Surrogate-model predictions

Calculations on a La2GeI2(0001) (R-3m)/La2O3(0001) (P-3m1) stack with surrogate r2SCAN+rVV10 yield an interfacial work of separation of 0.26 J/m2. With surrogate r2SCAN+rVV10, we obtain for R-3m Sb(0001) on P63/mcm Nb5N6(0001) an interfacial work of separation of 1.55 J/m2. Calculations on a TbAs(100) (Fm-3m)/ZnIn2Te4(001) (I-4) stack with surrogate r2SCAN+rVV10 (remark: this method failed a lab check: work of separation) yield an interfacial work of separation of 0.61 J/m2. Calculations on a GaP(110) (F-43m)/RbHgF3(110) (Pm-3m) stack with surrogate r2SCAN+rVV10 yield an interfacial work of separation of 1.65 J/m2. Calculations on P63/mcm Sc5Si3(0001) on Pnma NiGe(101) with surrogate r2SCAN+rVV10 yield an interfacial work of separation of 3.23 J/m2. Calculations on a Mo2GaC(0001) (P63/mmc)/Cs2O(0001) (R-3m) stack with surrogate r2SCAN+rVV10 (remark: this method failed a lab check: work of separation) yield an interfacial work of separation of 0.48 J/m2. With surrogate r2SCAN+rVV10, we obtain for a Nb5Ge3(110) (I4/mcm)/Mo3Ge(100) (Pm-3n) stack an interfacial work of separation of 4.58 J/m2. Calculations on P63/mmc Re(0001) on Fm-3m Cs2PbCl6(100) with surrogate r2SCAN+rVV10 (remark: this method failed a lab check: work of separation) yield an interfacial work of separation of 0.44 J/m2. With surrogate r2SCAN+rVV10, we obtain for a PrHg(111) (Pm-3m)/Nb4O5(100) (P42/nmc) stack an interfacial work of separation of 2.77 J/m2. Calculations on Pmc21 AlInN2(100) [wurtzite (11-20)] on P21/c La2Si2O7(001) with surrogate r2SCAN+rVV10 yield an interfacial work of separation of 1.81 J/m2. Calculations on an Ac(110) (Fm-3m)/Ga2Se3(010) (Cc) stack with surrogate r2SCAN+rVV10 (remark: this method failed a lab check: work of separation) yield an interfacial work of separation of 2.49 J/m2. With surrogate r2SCAN+rVV10, we obtain for a Pd3S(001) (Cmcm)/CuGaSe2(101) (I-42d) stack (remark: this method failed a lab check: work of separation) an interfacial work of separation of 1.35 J/m2. Calculations on a Ta(110) (Im-3m)/ZnCr2O4(110) (Fd-3m) stack with surrogate r2SCAN+rVV10 (remark: this method failed a lab check: work of separation) yield an interfacial work of separation of 3.2 J/m2. With surrogate r2SCAN+rVV10, we obtain for Im-3m Cs(100) on Pm-3m PdCu3(111) an interfacial work of separation of 1.17 J/m2. With surrogate r2SCAN+rVV10, we obtain for a Sn(110) (I41/amd)/Ba2MgWO6(100) (Fm-3m) stack (remark: this method failed a lab check: work of separation) an interfacial work of separation of 0.77 J/m2. Calculations on Fm-3m Ag(100) on I4/mmm Bi2O2Te(112) with surrogate r2SCAN+rVV10 (remark: this method failed a lab check: work of separation) yield an interfacial work of separation of 1.03 J/m2. With surrogate r2SCAN+rVV10, we obtain for a SnF3(100) (Fm-3m)/CdSe(100) (F-43m) stack an interfacial work of separation of 0.48 J/m2. Calculations on a WP2(021) (Cmc21)/Al(100) (Fm-3m) stack with surrogate r2SCAN+rVV10 yield an interfacial work of separation of 1.78 J/m2. Calculations on a HoTl(111) (Pm-3m)/TaB2(10-11) (P6/mmm) stack with surrogate r2SCAN+rVV10 yield an interfacial work of separation of 2.38 J/m2. With surrogate r2SCAN+rVV10, we obtain for an YRh2(111) (Fd-3m)/Hf3AlN(010) (Cmcm) stack an interfacial work of separation of 4.23 J/m2. Calculations on a PdHg(101) (P4/mmm)/NbTe2(20-1) (C2/m) stack with surrogate r2SCAN+rVV10 yield an interfacial work of separation of 0.97 J/m2. With surrogate r2SCAN+rVV10, we obtain for a WSi2(001) (I4/mmm)/Si2N2O(110) (Cmc21) stack (remark: this method failed a lab check: work of separation) an interfacial work of separation of 2.15 J/m2. With surrogate r2SCAN+rVV10, we obtain for a HoN(100) (Fm-3m)/NaHF2(01-12) (R-3m) stack an interfacial work of separation of 0.64 J/m2. Calculations on a PrOI(001) (P4/nmm)/BP(100) (F-43m) stack with surrogate r2SCAN+rVV10 yield an interfacial work of separation of 0.19 J/m2. With surrogate r2SCAN+rVV10, we obtain for a Mo3Ga(110) (Pm-3n)/CaSe(100) (Fm-3m) stack (remark: this method failed a lab check: work of separation) an interfacial work of separation of 1.73 J/m2. With surrogate r2SCAN+rVV10, we obtain for a CsHgF3(110) (Pm-3m)/Ho2O2Se(01-11) (P-3m1) stack an interfacial work of separation of 1.16 J/m2. With surrogate r2SCAN+rVV10, we obtain for a MnPt(110) (P4/mmm)/Ba4Ta2O9(0001) (P63/m) stack (remark: this method failed a lab check: work of separation) an interfacial work of separation of 0.59 J/m2. With surrogate r2SCAN+rVV10, we obtain for an YbHg(110) (Pm-3m)/W(110) (Im-3m) stack an interfacial work of separation of 2.93 J/m2. With surrogate r2SCAN+rVV10, we obtain for the interface between AgMg(110) and V2C(111) (remark: this method has passed no lab check, and failed one on pairs that react) an interfacial work of separation of 2.35 J/m2. Calculations on P63/mcm Y5Ge3(0001) on P63/mmc MnTe(0001) with surrogate r2SCAN+rVV10 (remark: this method failed a lab check: work of separation) yield an interfacial work of separation of 1.74 J/m2. Calculations on a Nb3B2(110) (P4/mbm)/Ba5Sb4(201) (Cmce) stack with surrogate r2SCAN+rVV10 (remark: this method failed a lab check: work of separation) yield an interfacial work of separation of 1.92 J/m2. With surrogate r2SCAN+rVV10, we obtain for a Rb2HgO2(101) (I4/mmm)/BiOBr(001) (P4/nmm) stack an interfacial work of separation of 0.21 J/m2.